| Compound | Functional | Remark | Energy of formation [eV atom⁻¹] |
|---|---|---|---|
| P0.46Ge0.34W0.2Ox glass | ML-r²SCAN+rVV10 | a learned potential made the glass | -2.08 |
| amorphous Al69Pb31 oxide | ML-r²SCAN+rVV10 | a learned potential made the glass | -2.68 |
| Si-Hf-Al-O-N glass (cation ratio Si:Hf:Al = 40:37:23, N/(N+O) = 0.14) | ML-r²SCAN+rVV10 | a learned potential made the glass | -2.97 |
| AlLaScOx glass (Al:La:Sc = 61:33:6) | ML-r²SCAN+rVV10 | a learned potential made the glass | -3.46 |
| Si-Mg-O-N glass (cation ratio Si:Mg = 71:29, N/(N+O) = 0.64) | ML-r²SCAN+rVV10 | a learned potential made the glass | -1.75 |
| Si–Se–S glass (17 at.% Si, 29 at.% Se and 54 at.% S) | ML-r²SCAN+rVV10 | a learned potential made the glass | -0.24 |
| Zr0.54Ca0.46Ox glass | ML-r²SCAN+rVV10 | a learned potential made the glass | -3.50 |
| amorphous Ge9Te73S18 | ML-r²SCAN+rVV10 | a learned potential made the glass | 0.05 |
| Si–Te–Se–S glass (16 at.% Si, 11 at.% Te, 44 at.% Se and 29 at.% S) | ML-r²SCAN+rVV10 | a learned potential made the glass | -0.20 |
| amorphous Al38P36B26 oxide | ML-r²SCAN+rVV10 | a learned potential made the glass | -2.73 |
| Ge–Si–Te–Se glass (14 at.% Ge, 37 at.% Si, 31 at.% Te and 18 at.% Se) | ML-r²SCAN+rVV10 | a learned potential made the glass | -0.03 |
| ZrTaOx glass (Zr:Ta = 83:17) | ML-r²SCAN+rVV10 | a learned potential made the glass | -3.55 |
| AlLaBOx glass (Al:La:B = 75:17:8) | ML-r²SCAN+rVV10 | a learned potential made the glass | -3.29 |
| Ba–As–Se glass (21 at.% Ba, 60 at.% As and 19 at.% Se) | ML-r²SCAN+rVV10 | a learned potential made the glass | -0.62 |
| Mg0.74Hf0.14Nb0.07Si0.05Ox glass | ML-r²SCAN+rVV10 | a learned potential made the glass | -3.07 |
| amorphous Al90Ga10 oxide | ML-r²SCAN+rVV10 | a learned potential made the glass | -3.09 |